# Learned estimates of DFT results for possibly hypothetical materials (not simulated directly)

Crystal; Symmetry; System; Functional; Remark; Result
HfSr2TeO6; #225; -; ML-r²SCAN+U; without LO-TO splitting; highest optical phonon frequency at Γ 795 cm⁻¹
crystalline Zr3RuN4/amorphous alumina stack; -; -; ML-r2SCAN meta-GGA; "a learned potential made the glass; this method failed a lab check"; EWF 3.32 eV
Zn3BeS4; I-42m; S vacancy, in the growth that favours it most; ML-r²SCAN+rVV10 with HSE06 band edges; further charges may be stable; formation energy ΔE_f with the Fermi level at the center of the bandgap 2.18 eV
MnZnAg2O4; #121; -; ML-r2SCAN meta-GGA; without LO-TO splitting; highest optical phonon frequency at Γ 665 cm⁻¹
ZrSiO4; I41/amd; Fe on Zr's site; ML-PBE0; further charges may be stable; donor level (0/+) above E_v 0.36 eV
HfMo2/In2AsP (001) Schottky contact; -; -; ML-r2SCAN meta-GGA; -; interfacial energy γ 0.06 J/m²
junction between In0.3125Ga0.6875Sb and In0.5Ga0.5As grown on Al0.875Ga0.125Sb(001); -; -; ML-HSE06 + spin-orbit coupling; this method failed a lab check; VBM of the first layer relative to the second layer 0.42 eV
LuTl3O6; Ia-3; (111) surface, from the bulk band edges; ML-r2SCAN meta-GGA; -; ionization energy 6.38 eV
IrIn2Al3Sc10; #63; -; ML-DFT-LDA; -; shear modulus G 44.6 GPa
Ga3InAl3Mg2 (010) surface; #71; -; an ML model of the study of adsorption in HSE06+D4 (starting from r²SCAN+rVV10's structures); -; S adsorption energy (HSE06+D4) -1.64 eV
tetragonal yttrium phosphate (110) covered by orthorhombic ruthenium diphosphide (101); -; -; ML-r²SCAN+rVV10; this method failed a lab check; W_sep 0.78 J/m²
Rb6Ta3NbV2O18; P21; -; ML-r2SCAN meta-GGA; -; predicted energy gap 3.12 eV
Ni2Ge (10-10) surface; #189; -; ML-r2SCAN meta-GGA; -; adsorption energy of H2O calculated with the r²SCAN functional -0.45 eV
CuWNO6; P1; (10-1) surface; ML-r2SCAN meta-GGA; -; ionization energy 6.62 eV
C36H34O2; #2; -; ML-r²SCAN+rVV10; -; bulk modulus 12.1 GPa
OsNa2F7; #2; -; ML-r²SCAN, quasi-harmonic to first order; -; average linear CTE at 300 K (r2SCAN) 29.3 10⁻⁶/K
Li(110) on Al2SiO5(101) (andalusite structure); -; -; ML-r²SCAN+rVV10; this method failed a lab check; W_sep 1.13 J/m²
ScNdB17C9N16; #1; -; ML-r2SCAN meta-GGA; 4f levels left out; predicted energy gap 0.12 eV
AgV2O4; P1; -; ML-r²SCAN+U; -; effective hole mass 4.1 m₀
W6VTa; #123; -; ML-r2SCAN meta-GGA; -; ΔH_f -0.06 eV/atom
CdLaCsS3; #63; -; ML-r2SCAN meta-GGA; -; average lattice thermal conductivity κ_L at 300 K without isotope scattering (Boltzmann transport equation, r2SCAN) 1.20 W/m-K
ordered SrTe0.75S0.25; #13; -; ML-r²SCAN+rVV10; -; effective mass of electrons 0.39 m₀
orthorhombic chromium monoboride (010)/cubic zinc sulfide (110); -; -; ML-r²SCAN+rVV10 with HSE06 band edges; this method failed a lab check; electron Schottky barrier 1.27 eV
GaAg2Te3; #9; neutral Te vacancy, Te-rich; ML-r²SCAN+rVV10; -; energy of formation 1.32 eV